Surrogate-model predictions

cuprite (Cu₂O), As_Cu–S_O
functional: estimated HSE06
pair binding energy for n-type limit, EF = Ec (energy released on pairing): 0.18 eV

cubic BN [F-43m], Fe_B–Crᵢ
functional: estimated HSE06
pair binding energy for (Fe_B–Crᵢ)[1-] from Fe_B[1-] + Crᵢ[0] (energy released on pairing): 1.96 eV

monoclinic Ga₂O₃, Gaᵢ–Liᵢ
functional: ML-predicted HSE06
pair binding energy for neutral pair from neutral constituents (energy released on pairing): -0.02 eV

fluorite CeO₂, Re_Ce–Cuᵢ
functional: surrogate HSE06
pair binding energy for (Re_Ce–Cuᵢ)[0] from Re_Ce[1-] + Cuᵢ[1+] (energy released on pairing): 1.19 eV